Estimated by a model fitted to DFT

{"formula": "Fm-3m NdTe(100) on Pm-3m Ni₃Si(100)", "xc": "ML-r2SCAN+rVV10", "separation work [J/m²]": 2.57}
{"formula": "F-43m CdS(110) on R-3m BaNiF₆(11-20)", "xc": "ML-r2SCAN+rVV10", "separation work [J/m²]": 0.42}
{"formula": "P-6m2 WC(10-10) on Pnma Ni₂Si(100)", "xc": "ML-r2SCAN+rVV10", "separation work [J/m²]": 4.16}
{"formula": "P6₃/mmc V₂AlC(0001) on R-3m KSmS₂(0001)", "xc": "ML-r2SCAN+rVV10", "remark": "this method failed a lab check: work of separation", "separation work [J/m²]": 0.44}
{"formula": "P6₃/mmc Ti₃AlC₂(0001) on Fm-3m Rh(100)", "xc": "ML-r2SCAN+rVV10", "separation work [J/m²]": 6.21}
{"formula": "Fm-3m PtIn₂(111) on Imm2 Cu₂SnTe₃(101)", "xc": "ML-r2SCAN+rVV10", "separation work [J/m²]": 1.29}
{"formula": "Cmcm Ca₃VN₃(001) on Pnnm RuP₂(010)", "xc": "ML-r2SCAN+rVV10", "separation work [J/m²]": 1.85}
{"formula": "Pm-3m CoAl(110) on R-3m Sr2NI(10-14)", "xc": "ML-r2SCAN+rVV10", "remark": "this method failed a lab check: work of separation", "separation work [J/m²]": 0.73}
{"formula": "Fd-3m HfMo2(110) on F-43m GaP(110)", "xc": "ML-r2SCAN+rVV10", "remark": "this method failed a lab check: work of separation", "separation work [J/m²]": 3.53}
{"formula": "R-3c Ba₃W₂O₉(11-20) on P4₂/mnm GeO₂(100)", "xc": "ML-r2SCAN+rVV10", "separation work [J/m²]": 0.56}
{"formula": "P6₃/mmc Ti₂AlN(0001) on I4/mcm Co₂B(211)", "xc": "ML-r2SCAN+rVV10", "separation work [J/m²]": 5.46}
{"formula": "Pm-3n Nb3Sn(100) on Pm-3m TiRu(111)", "xc": "ML-r2SCAN+rVV10", "separation work [J/m²]": 4.73}